Learned estimates of DFT results for real and hypothetical materials (not calculations):

According to ML-r2SCAN, MgNi$_4$Cu$_3$ in P4$_2$/mcm, no. 132 has a transverse acoustic velocity of 2.8 km s⁻¹. At the ML-r2SCAN level, Y$_2$Pt$_6$Al in C2/m, no. 12 shows a transverse acoustic velocity of 2.0 km s⁻¹. At the ML-r2SCAN level, Y$_2$Al$_3$GaCoPd in P$\bar{4}$3m, no. 215 shows a transverse acoustic velocity of 3.0 km s⁻¹. According to ML-r2SCAN, Er$_2$Sc$_4$Zn$_3$P$_9$ in P3m1, no. 156 has a transverse acoustic velocity of 3.2 km s⁻¹. At the ML-r2SCAN+rVV10 level, Ba$_2$RhAs in Amm2, no. 38 shows a transverse acoustic velocity of 1.5 km s⁻¹. At the ML-r2SCAN level, Sc4ZnIn7 in P-3m1 shows a transverse acoustic velocity of 2.3 km s⁻¹. At the ML-r2SCAN level, La2CuSn3 in Fmmm shows a transverse acoustic velocity of 2.4 km s⁻¹. According to ML-r2SCAN, Ti$_3$BO in Pmn2$_1$, no. 31 has a transverse acoustic velocity of 5.2 km s⁻¹. At the ML-r2SCAN level, Zn$_2$NiIr$_3$Sn$_4$ in P$\bar{4}$m2, no. 115 shows a transverse acoustic velocity of 1.6 km s⁻¹. At the ML-r2SCAN level, LaCuGe in P63/mmc shows a transverse acoustic velocity of 2.7 km s⁻¹. According to ML-r2SCAN, V₂MnC in R-3m has a transverse acoustic velocity of 4.2 km s⁻¹. According to ML-r2SCAN, Cr$_2$NiSn in Amm2, no. 38 has a transverse acoustic velocity of 2.7 km s⁻¹.